Within ML-r2SCAN+rVV10, Fm-3m KCl(100) on Cmcm BaZnOS(010) (remark: this method failed a lab check) is found to have a work of separation W_sep of 0.3 J/m^2. YGe₃(010) (Cmcm) on top of Li₂AgSb(110) (F4̄3m) was studied in ML-r2SCAN+rVV10 (remark: this method failed a lab check), where its work of separation W_sep equals 1.4 J/m^2. Cu₂GeS₃(010) (Cc) on top of Sc₂S₃(001) (Fddd) was studied in ML-r2SCAN+rVV10 (remark: this method failed a lab check), where its work of separation W_sep equals 1.1 J/m^2. Within ML-r2SCAN+rVV10, ZrO₂(101) (P4₂/nmc) on top of SiC(111)A (F4̄3m), fit 2 (remark: this method failed a lab check) is found to have a work of separation W_sep of 3.0 J/m^2. Within ML-r2SCAN+rVV10, Pbcn W2C(111) on P4/nmm TaMoN(001) (remark: this method failed a lab check) is found to have a work of separation W_sep of 3.4 J/m^2. Cd(0001) (P6₃/mmc) on top of Sc₂Se₃(001) (Fddd) was studied in ML-r2SCAN+rVV10 (remark: this method failed a lab check), where its work of separation W_sep equals 0.6 J/m^2. Fm-3m NaCl(100) on Ia-3d Y3Al5O12(110) was studied in ML-r2SCAN+rVV10 (remark: this method failed a lab check), where its work of separation W_sep equals 0.9 J/m^2. Within ML-r2SCAN+rVV10, Bi₂Ir₂O₇(111) (Fd3̄m) on top of K₃Sb(0001) (P6₃/mmc) (remark: this method failed a lab check) is found to have a work of separation W_sep of 1.3 J/m^2.